Calculated results with some random noise added

| crystal | system | method | E(−/+) - E_VBM [eV] |
|---|---|---|---|
| ferroelectric orthorhombic HfO2 | F_O–C_O complex | approximate HSE06 hybrid DFT | 2.81 |